According to ML-DFT-r2SCAN, K₃In₃SiGe₂Te₁₂ (space group P1̄, no. 2) (remark: without LO-TO splitting) has a highest zone-center phonon of 338 cm-1. According to ML-r²SCAN+rVV10, PtS₂ (space group R3̄m, no. 166) (remark: without LO-TO splitting) has a highest zone-center phonon of 350 cm-1. According to ML-DFT-r2SCAN, beta′-Gd₂Mo₃O₁₂ (remark: without LO-TO splitting) has a highest zone-center phonon of 991 cm-1. At the ML-r²SCAN+U level, RaMnP₂O₇ (space group P1̄, no. 2) (remark: without LO-TO splitting) shows a highest zone-center phonon of 1186 cm-1. According to ML-r²SCANh, CaIn₂Se₄ (space group Fddd, no. 70) (remark: without LO-TO splitting) has a highest zone-center phonon of 254 cm-1. At the ML-DFT-r2SCAN level, ordered BeTe₀.₅S₀.₅ (space group P3m1, no. 156) (remark: without LO-TO splitting) shows a highest zone-center phonon of 608 cm-1. At the ML-DFT-r2SCAN level, Ba₂RuO₄ (space group Fmm2, no. 42) (remark: without LO-TO splitting) shows a highest zone-center phonon of 594 cm-1. At the ML-DFT-r2SCAN level, Ca6MnNi5 (space group P63/mcm) (remark: without LO-TO splitting) shows a highest zone-center phonon of 262 cm-1. At the ML-DFT-r2SCAN level, TlMn2InS4 (space group I-42m) (remark: without LO-TO splitting) shows a highest zone-center phonon of 321 cm-1. At the ML-r²SCAN+rVV10 level, Th₃Mg₂HgAs₆ (space group R3̄m, no. 166) (remark: without LO-TO splitting) shows a highest zone-center phonon of 243 cm-1. According to ML-DFT-r2SCAN, LiSn2Ge7Te12 (space group Cmmm) (remark: without LO-TO splitting) has a highest zone-center phonon of 197 cm-1. According to ML-DFT-r2SCAN, K₄Ca₃ZnO₆ (space group Cc, no. 9) (remark: without LO-TO splitting) has a highest zone-center phonon of 546 cm-1. According to ML-DFT-r2SCAN, KCuZrSe3 (space group Cmcm) (remark: without LO-TO splitting) has a highest zone-center phonon of 233 cm-1. At the ML-DFT-r2SCAN level, La₁₇Sc₆CrO₃₆ (space group P1, no. 1) (remark: without LO-TO splitting) shows a highest zone-center phonon of 634 cm-1. According to ML-DFT-r2SCAN, P₃N₅ (space group P2₁/c, no. 14) (remark: without LO-TO splitting) has a highest zone-center phonon of 1483 cm-1. According to ML-r²SCAN+rVV10, Al₃Ga₃As₅P₇ (space group Pm3̄m, no. 221) (remark: without LO-TO splitting) has a highest zone-center phonon of 443 cm-1. At the ML-r²SCAN+rVV10 level, In2Ga4S9 (space group Pmmn) (remark: without LO-TO splitting) shows a highest zone-center phonon of 428 cm-1. At the ML-r²SCAN+rVV10 level, ordered K₀.₅Li₁.₅S (space group P3̄m1, no. 164) (remark: without LO-TO splitting) shows a highest zone-center phonon of 456 cm-1. According to ML-DFT-r2SCAN, TlF₃ (space group Pnma, no. 62) (remark: without LO-TO splitting) has a highest zone-center phonon of 500 cm-1. At the ML-DFT-r2SCAN level, Ni₈In₂P (space group P4/mmm, no. 123) (remark: without LO-TO splitting) shows a highest zone-center phonon of 376 cm-1. According to ML-r²SCAN+rVV10, Bi₂BeTe₄ (space group R3̄m, no. 166) (remark: without LO-TO splitting) has a highest zone-center phonon of 447 cm-1. At the ML-DFT-r2SCAN level, Sr₂MgN₂ (space group P2₁/c, no. 14) (remark: without LO-TO splitting) shows a highest zone-center phonon of 530 cm-1. At the ML-DFT-r2SCAN level, ScAuSi (space group P-6m2) (remark: without LO-TO splitting) shows a highest zone-center phonon of 330 cm-1. According to ML-DFT-r2SCAN, YEr₄Te₃PS₇ (space group P1̄, no. 2) (remark: without LO-TO splitting) has a highest zone-center phonon of 454 cm-1. At the ML-DFT-r2SCAN level, Sr2PtSi3 (space group Fmmm) (remark: without LO-TO splitting) shows a highest zone-center phonon of 401 cm-1. According to ML-r²SCAN+rVV10, Li₂S (space group P2₁2₁2, no. 18) (remark: without LO-TO splitting) has a highest zone-center phonon of 466 cm-1. At the ML-HSEsol level, Ru₂Ti₃Pt₂AuIn₃ (space group I4̄m2, no. 119) (remark: without LO-TO splitting) shows a highest zone-center phonon of 265 cm-1. According to ML-r²SCAN+U, Bi₂MoSbO₈ (space group Cmcm, no. 63) (remark: without LO-TO splitting) has a highest zone-center phonon of 794 cm-1. At the ML-DFT-r2SCAN level, phoenicochroite (Pb₂CrO₅) (remark: without LO-TO splitting) shows a highest zone-center phonon of 925 cm-1. According to ML-r²SCAN+U, MnNbO3 (space group P2/m) (remark: without LO-TO splitting) has a highest zone-center phonon of 708 cm-1. According to ML-DFT-r2SCAN, YZnSbO (space group P4/nmm, no. 129) (remark: without LO-TO splitting) has a highest zone-center phonon of 460 cm-1. At the ML-DFT-r2SCAN level, TlCO₃ (space group R3̄, no. 148) (remark: without LO-TO splitting) shows a highest zone-center phonon of 1453 cm-1.